Values estimated by a neural network for real and hypothetical materials:

According to ML-r²SCAN, VRh3In2 in Cmmm, No. 65 has an E_f of -0.45 eV/atom.
According to ML-r²SCAN, CaGe5S11 in Pnma, No. 62 has an E_f of -0.60 eV/atom.
At the ML-r²SCAN level, Pd5AuSn4 in Immm, No. 71 shows an E_f of -0.40 eV/atom.
According to ML-r2SCAN+U, Rb2NpO2Cl4 in C2/m, No. 12 has an E_f of -2.35 eV/atom.
At the ML-r²SCAN level, Cu6Fe6Ge in Immm, No. 71 shows an E_f of 0.07 eV/atom.
At the ML-r²SCAN level, GdAl3In2H18 in P6_3, No. 173 shows an E_f of -0.07 eV/atom.
At the ML-r²SCAN level, KCaBi2 in P4/mmm shows an E_f of -0.64 eV/atom.
According to ML-r²SCAN, YSc2RuSe4 in R-3m has an E_f of -1.54 eV/atom.
According to ML-r²SCAN, PbSc4Hf2O12 in P-1, No. 2 has an E_f of -3.35 eV/atom.
According to ML-r²SCAN, Li2MgFeSi5O13 in P-1 has an E_f of -2.80 eV/atom.
According to ML-r²SCAN, Ca4MnO6 in R-3c has an E_f of -2.94 eV/atom.
At the ML-GGA-PBEsol level, K3LiP2O7 in C2221 shows an E_f of -2.35 eV/atom.